ML-DFT (r2SCAN) predicts that tetragonal Ag1 C8 Cr14 Ir14 Ti2 (I4/m) has a bulk modulus of 249 GPa.
ML-hybrid DFT (HSE06) gives monoclinic As1 Bi1 Ir1 (P2_1/c) a predicted band gap of 0.40 eV.
ML-HSE06, on the structure from r2SCAN+rVV10 predicts that monoclinic C7 Ge4 Se1 Te10 (P2_1/m) has an electronic permittivity in HSE06 of 12.2.
ML-DFT (r2SCAN) gives Au2Cr3 (P-3m1) an energy of formation of 0.05 eV per atom.